Values estimated by a neural network for real and hypothetical materials (not calculations)

ScF$_3$(100) grown on trigonal La$_2$O$_3$(0001)
functional: ML-r2SCAN+rVV10
interfacial dipole energy: 2.03 eV

NdOBr(001) grown on ZnGa$_2$Se$_4$(100)
functional: ML-r2SCAN+rVV10
interfacial dipole energy: 0.22 eV

AlF$_3$(0001) grown on InGaO$_3$(0001)
functional: ML-r2SCAN+rVV10
interfacial dipole energy: 2.76 eV

NdOCl(001) grown on CsCuO(110)
functional: ML-r2SCAN+rVV10
interfacial dipole energy: 0.86 eV

R-3m RbDyO2(10-14) on Pmn21 Cu2CdSiSe4(010)
functional: ML-r2SCAN+rVV10
interfacial dipole energy: -1.50 eV

PtGe(001) grown on monoclinic HfO$_2$(11$\bar{1}$)
functional: ML-r2SCAN+rVV10
interfacial dipole energy: 0.54 eV

Na(110) grown on OsSb$_2$(110)
functional: ML-r2SCAN+rVV10
interfacial dipole energy: -1.62 eV

I-42d CuGaSe2(110) on Pnma CaSnO3(001)
functional: ML-r2SCAN+rVV10
interfacial dipole energy: 0.91 eV

MgF$_2$(100) grown on SiO$_2$(001) (P4$_1$2$_1$2)
functional: ML-r2SCAN+rVV10
interfacial dipole energy: -1.42 eV

CaMg$_2$As$_2$(0001) grown on KErTe$_2$(0001), lattice match 2
functional: ML-r2SCAN+rVV10
interfacial dipole energy: 1.10 eV

Y$_2$MoO$_6$(100) grown on SrH$_2$(100)
functional: ML-r2SCAN+rVV10
interfacial dipole energy: 0.00 eV

NdGaO$_3$(110) grown on RbAlF$_4$(001)
functional: ML-r2SCAN+rVV10
interfacial dipole energy: 1.31 eV

SrRuO$_3$(100) grown on MgAl$_2$Se$_4$(0001)
functional: ML-r2SCAN+rVV10
interfacial dipole energy: 0.56 eV

Zn$_3$P$_2$(001) grown on LiBr(100)
functional: ML-r2SCAN+rVV10
interfacial dipole energy: 0.65 eV

Nb(110) grown on Cu$_2$WS$_4$(001)
functional: ML-r2SCAN+rVV10
interfacial dipole energy: -0.21 eV

ScGe(001) grown on Sb$_2$Se$_3$(100), lattice match 2
functional: ML-r2SCAN+rVV10
interfacial dipole energy: -0.75 eV

BAs(110) grown on Si(110)
functional: ML-r2SCAN+rVV10
interfacial dipole energy: 0.12 eV

FeCo(110) grown on AgScO$_2$(01$\bar{1}$2)
functional: ML-r2SCAN+rVV10
interfacial dipole energy: 1.15 eV

Cr$_3$C$_2$(001) grown on AlNbO$_4$(110)
functional: ML-r2SCAN+rVV10
interfacial dipole energy: 0.58 eV

YPO$_4$(100) grown on TeO$_3$(0001)
functional: ML-r2SCAN+rVV10
interfacial dipole energy: -1.30 eV

MgNb$_2$O$_6$(100) grown on Ge(111)
functional: ML-r2SCAN+rVV10
interfacial dipole energy: -2.08 eV

P-3m1 La2O3(0001) on R-3 CrBr3(0001)
functional: ML-r2SCAN+rVV10
interfacial dipole energy: 0.00 eV

hexagonal NbN(10$\bar{1}$0) grown on Cu$_2$ZnSnS$_4$(001), lattice match 2
functional: ML-r2SCAN+rVV10
interfacial dipole energy: 0.52 eV

Sc$_2$O$_2$S(0001) grown on c-BN(111)B
functional: ML-r2SCAN+rVV10
interfacial dipole energy: -1.40 eV

Hf(10$\bar{1}$0) grown on Sr$_3$V$_2$O$_8$(0001)
functional: ML-r2SCAN+rVV10
interfacial dipole energy: 3.27 eV

ZnSe$_2$(100) grown on NdOH(001) (P4/nmm)
functional: ML-r2SCAN+rVV10
interfacial dipole energy: 0.58 eV

F-43m CuI(110) on I41/amd ScVO4(110)
functional: ML-r2SCAN+rVV10
interfacial dipole energy: -0.12 eV

SnF$_4$(001) grown on CdP$_2$(100), lattice match 2
functional: ML-r2SCAN+rVV10
interfacial dipole energy: 2.32 eV

Cu$_2$MgSiS$_4$(010) grown on ε-GaSe(0001)
functional: ML-r2SCAN+rVV10
interfacial dipole energy: 0.04 eV

YAlO$_3$(001) grown on La$_2$SiO$_5$(100)
functional: ML-r2SCAN+rVV10
interfacial dipole energy: 1.66 eV

Bi$_2$GeTe$_4$(0001) grown on tetragonal ZrO$_2$(001)
functional: ML-r2SCAN+rVV10
interfacial dipole energy: -0.25 eV

BaS(100) grown on Cu$_2$CdSiTe$_4$(001)
functional: ML-r2SCAN+rVV10
interfacial dipole energy: -1.24 eV